ML estimates for known or invented materials (not first-principles results)

Q: What does ML-HSE06 give for amorphous Si₀.₈Ta₀.₂O₁.₁₁₆N₀.₆₅₆ (remark: a learned potential made the glass)?
A: The predicted gap with tail states is 3.3 eV.

Task: estimate the ML-r2SCAN result for amorphous Al₀.₅₉Si₀.₄₁O₀.₉₉₉N₀.₄₇ (remark: a learned potential made the glass).
Answer: predicted gap with tail states 3.4 eV

Q: What does ML-r2SCAN give for amorphous Ti₀.₆₉Si₀.₃₁O₁.₀₈₅N₀.₆₁ (remark: a learned potential made the glass)?
A: The predicted gap with tail states is 1.9 eV.

Task: estimate the ML-HSE06 result for amorphous La₀.₅₅Si₀.₄₅O₁.₅₅N₀.₁₁₇ (remark: a learned potential made the glass).
Answer: predicted gap with tail states 5.0 eV

Q: What does ML-r2SCAN+D3 give for amorphous Ge46Te37Se17 (remark: a learned potential made the glass)?
A: The predicted gap without tail states is 1.1 eV.

Q: What does ML-HSE06 give for amorphous Al38Y27As21Ta14 oxide (remark: a learned potential made the glass)?
A: The predicted gap with tail states is 5.1 eV.

Task: estimate the ML-r2SCAN+D3 result for amorphous As20Si27Sb7S35Se11 (remark: a learned potential made the glass).
Answer: predicted gap without tail states 2.0 eV

Task: estimate the ML-HSE06 result for amorphous Si₀.₉₁Ti₀.₀₉O₁.₅₃N₀.₃₁₃ (remark: a learned potential made the glass).
Answer: predicted gap with tail states 3.5 eV